Surrogate-model predictions

Formula	Case	Functional	Result
cuprite Cu2O	N_O-Be_i complex	estimated HSE06	E_B (neutral) 1.87 eV
garnet Y3Al5O12	C interstitial in the 0 charge state	ML-r2SCAN	hopping barrier for long-range diffusion 1.41 eV